Estimated by a model fitted to DFT

{"formula": "cubic LaS(100) on top of rhombohedral CuFeO2(01-12)", "xc": "ML-estimated r2SCAN+rVV10", "remark": "this method failed a lab check: work of separation", "work of interfacial separation [J/m²]": 1.2}
{"formula": "Ru(0001) on Zr-ended SrZrO3(010) (orthorhombic perovskite structure)", "xc": "ML-estimated r2SCAN+rVV10", "remark": "this method failed a lab check: a work of adhesion's change between two substrates", "work of separation (WoS) [J/m²]": 1.7}
{"formula": "fcc Cu(111) on top of β-K2SO4(001)", "xc": "ML-estimated r2SCAN+rVV10", "remark": "this method failed a lab check: work of separation", "work of interfacial separation [J/m²]": 0.3}
{"formula": "tetragonal SrGa4(101) on top of cubic GaAs(100)", "xc": "ML-estimated r2SCAN+rVV10", "remark": "this method failed a lab check: work of separation", "work of interfacial separation [J/m²]": 1.5}
{"formula": "orthorhombic Sb2S3(101) on top of trigonal CaI2(0001)", "xc": "ML-estimated r2SCAN+rVV10", "work of interfacial separation [J/m²]": 0.2}
{"formula": "Fm-3m YH2(111) on P6/mmm ThIr5(0001)", "xc": "ML-estimated r2SCAN+rVV10", "work of interfacial separation [J/m²]": 3.4}
{"formula": "Mo(110) in contact with NaF(110)", "xc": "ML-estimated r2SCAN+rVV10", "remark": "this method failed a lab check: a work of adhesion's change between two substrates", "work of separation (WoS) [J/m²]": 0.6}
{"formula": "NaCl-type ErAs(100) on top of orthorhombic LaInO3(100)", "xc": "ML-estimated r2SCAN+rVV10", "remark": "this method failed a lab check: work of separation", "work of interfacial separation [J/m²]": 1.2}
{"formula": "Pmmn Ag3Sn(001) on Cmcm ScSi(001)", "xc": "ML-estimated r2SCAN+rVV10", "work of interfacial separation [J/m²]": 1.7}
{"formula": "orthorhombic BaBr2(001) on top of SiO2(101) (I-42d)", "xc": "ML-estimated r2SCAN+rVV10", "work of interfacial separation [J/m²]": 1.1}
{"formula": "C49 ZrSi2(010) on top of tetragonal AlGaAs2(001) [zincblende (100)]", "xc": "ML-estimated r2SCAN+rVV10", "remark": "this method failed a lab check: work of separation", "work of interfacial separation [J/m²]": 2.3}
{"formula": "I4/mcm Ta2B(001) on P4mm PbTiO3(100)", "xc": "ML-estimated r2SCAN+rVV10", "remark": "this method failed a lab check: work of separation", "work of interfacial separation [J/m²]": 3.3}
{"formula": "fcc Co(111) on top of rhombohedral SrSn2As2(0001)", "xc": "ML-estimated r2SCAN+rVV10", "work of interfacial separation [J/m²]": 1.5}
{"formula": "C15 YRh2(110) on top of C49 ZrSi2(010)", "xc": "ML-estimated r2SCAN+rVV10", "work of interfacial separation [J/m²]": 4.5}
{"formula": "AuCu3-type TmIn3(111) on top of β-Zr2N2S(0001)", "xc": "ML-estimated r2SCAN+rVV10", "remark": "this method failed a lab check: work of separation", "work of interfacial separation [J/m²]": 1.4}
{"formula": "cubic Laves phase YPt2(100) on top of cubic SrTiO3(110)", "xc": "ML-estimated r2SCAN+rVV10", "remark": "this method failed a lab check: work of separation", "work of interfacial separation [J/m²]": 1.7}